Estimates, from a fitted model

Columns: ML-estimated formation enthalpy [eV atom⁻¹]; ML-estimated thermal conductivity κ [W/m·K]
AlRh3 | -0.52, 28.8
CsSm3F10 | -4.2, 1.70
Bi0.95As0.05 | 0.01, 8.2
La2O2Si2 | -2.4, 3.27
In0.48B0.52N | -0.45, 16.7
K2CuBr4 | -1.4, 1.01
SbBr5 (antimony(V) bromide) | -0.47, 0.79
In8S1.3Te13.7 | -0.36, 0.57
CdBi | 0.01, 10.2
YZn4 | -0.38, 26.6
YH4S2NO8 | -1.6, 1.42
Ca5As4 (Cmce) | -1.3, 1.67
PrTmSiO5 | -3.7, 2.26
NbAg3O4 | -1.3, 1.13
TlGaAg2Te4 | -0.22, 0.67
Yb4GeSe2S6 | -1.7, 1.12
CaFe(GeO3)2 | -2.2, 3.68
As3Se (P42/mnm) | -0.06, 1.69
Cr4InSe3 | -0.46, 2.15
K3CoCuCl7 | -1.6, 0.89
Ni3Se | -0.20, 11.7
Be3P2 (triberyllium diphosphide) | -0.49, 19.6
Fe0.873Os0.15Sb | -0.07, 2.25
Mn4Ga11 | -0.16, 14.7
PNSe | -0.18, 8.8
YGe2 | -0.66, 14.3
LaPd2 | -0.8, 22.3
Cs6Ca2O5 | -1.8, 0.90
Ge4Ni3 | -0.27, 28.8
Na2MgBeRuF10 | -3.0, 2.27
Cs3Ga3CuCl14 | -1.6, 0.76
ErAlO3 | -3.8, 6.7